Approximate values: calculated results with some random noise added.

Method: approximate DFT (r2SCAN); property: binding energy for $\mathrm{S_{C}}^{0}$ + $\mathrm{N_{i}}^{-}$ → ($\mathrm{S_{C}}$-$\mathrm{N_{i}}$)$^{-}$ (positive means attraction); structure: S on C's site next to interstitial N in 4H-SiC (P63mc) (remark: N_i can rearrange into a lower defect); value: 0.80 eV.
The impurity energy at the interface relative to the Ge interior obtained with approximate DFT (r2SCAN) for tin replacing germanium or silicon at the interface of Si$_{0.5}$Ge$_{0.5}$ grown on (001)-oriented germanium (incorporated dose: 0.78x10^14 at/cm2) (remark: the alloy is an ordered stand-in) is about -0.03 eV.
With approximate hybrid DFT (HSE06), the ε(5+/2+) − E$_{v}$ for a pair made of In-site Hf and O-site C in c-indium sesquioxide (remark: the host may rearrange around C_O–Hf_In(+5); C_O–Hf_In(+5) may not be converged; C_O–Hf_In(+2) has rearranged away from the named sites) is about 1.36 eV.
In this work, the E$_{rel}$ (lowest found at r = 3.89 Å, q = 0, zero at the nearest pair) for a pair made of Si-site Ge and Si-site Ge in β-trisilicon tetranitride at the approximate DFT (r2SCAN) level is -0.28 eV.
The entry for a pair made of an O monovacancy and Hf-site Ca in m-hafnium dioxide (remark: the host may rearrange around Ca_Hf–v_O(+2); a lower state of Ca_Hf–v_O(+2) may be missing) records the approximate hybrid DFT (HSE06) metastable E$_{c}$ − ε(2+/+) as about 4.59 eV.
In this work, the shift in the Schottky barrier for electrons for a substitutional arsenic impurity at the amorphous-Co$_{0.50}$Si$_{0.50}$-on-Si contact (sample 1, atomic plane 2, Si site 2, first shell of 1 Co and 4 Si) at the approximate r2SCAN (Ansatz, on VASP's structure, cells: 2) level is -0.32 eV.
For diffusion of interstitial In in yttrium(III) oxide (Ia$\bar{3}$, No. 206, bixbyite, q = +1), the approximate hybrid DFT (HSE06) E$_{m}$ (3D) is 0.89 eV.
Method: approximate hybrid DFT (HSE06); property: binding energy for $\mathrm{F_{O}}^{+}$ + $\mathrm{N_{O}}^{3+}$ → ($\mathrm{F_{O}}$-$\mathrm{N_{O}}$)$^{4+}$ (positive means attraction); structure: a pair made of O-site N and O-site F in rhombohedral lanthanum aluminum oxide; value: -0.23 eV.
For an InAs/CdSe heterostructure grown on InAs(110), approximate HSE06+SOC gives the valence band discontinuity ΔE$_{v}$ (positive if higher in InAs) as about 0.5 eV.
Method: approximate DFT (r2SCAN); property: formation energy of a vacancy; structure: Ni migration by the vacancy mechanism in Pt (Fm-3m, fcc, on Pt's site, paired with a vacancy of Pt); value: 0.7 eV.
